Estimated by a model fitted to DFT

Formula; Functional; Remark; Result
I41md NbAs(101) on I4/mmm La2BiO2(103); ML-predicted r2SCAN+rVV10; -; interface separation energy 1.36 J/m²
Cmcm ZrSi2(001) on R-3m KLaO2(10-14); ML-predicted r2SCAN+rVV10; this method failed a lab check: work of separation; interface separation energy 1.22 J/m²
P63/mmc Cd(0001) on Pnnm Bi2O2S(021); ML-predicted r2SCAN+rVV10; this method failed a lab check: work of separation; interface separation energy 0.51 J/m²
spinel MgSc2S4(100) on a cubic MgS(100) substrate; ML-predicted r2SCAN+rVV10; -; interface separation energy 0.65 J/m²
Fm-3m Rb2TeCl6(111) on Fm-3m ZrO2(111); ML-predicted r2SCAN+rVV10; -; interface separation energy 0.38 J/m²
hexagonal Tc(0001) on a rhombohedral PdCoO2(0001) substrate; ML-predicted r2SCAN+rVV10; -; interface separation energy 5.98 J/m²
cubic MgAg(100) on a cubic BeSe(100) substrate; ML-predicted r2SCAN+rVV10; this method failed a lab check: work of separation; interface separation energy 1.07 J/m²
hexagonal NbSi2(0001) on a MAX-phase Ti2GaN(0001) substrate; ML-predicted r2SCAN+rVV10; -; interface separation energy 4.9 J/m²
P63/m LaBr3(10-10) on R-3m RbHoSe2(10-14); ML-predicted r2SCAN+rVV10; -; interface separation energy 0.37 J/m²
film of Bi(0001) on Nb-terminated Nb2AlC(0001) (211 MAX type); ML-predicted r2SCAN+rVV10; this method has passed no lab check, and failed one on pairs that react; work of interfacial separation per unit area 2.13 J/m²
SiC(111)B (F-43m) on a monoclinic SrAl4O7(110) substrate; ML-predicted r2SCAN+rVV10; -; interface separation energy 2.45 J/m²
cubic Laves phase ScNi2(110) on a rhombohedral SrCN2(11-20) substrate; ML-predicted r2SCAN+rVV10; this method failed a lab check: work of separation; interface separation energy 1.25 J/m²
cubic YMg(100) on a rhombohedral CaGa2As2(10-14) substrate; ML-predicted r2SCAN+rVV10; this method failed a lab check: work of separation; interface separation energy 2.06 J/m²
cubic Laves phase ZrW2(110) on a trigonal Ta2C(0001) substrate; ML-predicted r2SCAN+rVV10; -; interface separation energy 4.95 J/m²
R3m InSe(0001) on P-3m1 SrMg2N2(0001); ML-predicted r2SCAN+rVV10; -; interface separation energy 0.41 J/m²
tetragonal CuAl2(101) on a C49 ZrSi2(001) substrate; ML-predicted r2SCAN+rVV10; -; interface separation energy 2.18 J/m²
A15 Nb3Te(111) on a trigonal SrMg2N2(0001) substrate; ML-predicted r2SCAN+rVV10; this method failed a lab check: work of separation; interface separation energy 2.5 J/m²
rutile-type RuO2(110) on a monoclinic Ga4GeO8(001) substrate; ML-predicted r2SCAN+rVV10; this method failed a lab check: work of separation; interface separation energy 2.39 J/m²
cubic NiMnSb(110) on a L12 PaIr3(111) substrate; ML-predicted r2SCAN+rVV10; -; interface separation energy 3.31 J/m²
I4/mmm TiGa3(112) on C2/c Y2MoO6(100); ML-predicted r2SCAN+rVV10; this method failed a lab check: work of separation; interface separation energy 1.54 J/m²
tetragonal FePt(101) on an orthorhombic GdScO3(110) substrate; ML-predicted r2SCAN+rVV10; this method failed a lab check: work of separation; interface separation energy 1.3 J/m²
cubic HoTl(111) on an ε-Ni3N(0001) substrate; ML-predicted r2SCAN+rVV10; -; interface separation energy 3.28 J/m²
body-centered cubic Na(100) on a monoclinic TaSb2(001) substrate; ML-predicted r2SCAN+rVV10; -; interface separation energy 1.43 J/m²
tetragonal PrOBr(001) on a cubic Ge(110) substrate; ML-predicted r2SCAN+rVV10; -; interface separation energy 0.23 J/m²
tetragonal TaTe4(100) on an AlB2-type ThNi2(0001) substrate; ML-predicted r2SCAN+rVV10; -; interface separation energy 1.84 J/m²
Im-3m Nb(110) on Pa-3 SrN2O6(110); ML-predicted r2SCAN+rVV10; this method failed a lab check: work of separation; interface separation energy 3.03 J/m²
orthorhombic PtSi(101) on an orthorhombic IrGe(001) substrate; ML-predicted r2SCAN+rVV10; -; interface separation energy 2.71 J/m²
film of Mg(0001) on YSi(111) (CrB type); ML-predicted r2SCAN+rVV10; this method has passed no lab check, and failed one on pairs that react; work of interfacial separation per unit area 1.35 J/m²
P4/mbm Nb3B2(100) on P4/mmm NbRu(110); ML-predicted r2SCAN+rVV10; -; interface separation energy 5.05 J/m²
Pnma SrZrO3(001) on Fd-3m Ge(110); ML-predicted r2SCAN+rVV10; -; interface separation energy 1.31 J/m²
F-43m InSb(100) on P42/mnm SnO2(110); ML-predicted r2SCAN+rVV10; -; interface separation energy 1.09 J/m²
tetragonal Hf3Si2(100) on a rhombohedral AgScO2(01-12) substrate; ML-predicted r2SCAN+rVV10; this method failed a lab check: work of separation; interface separation energy 2.39 J/m²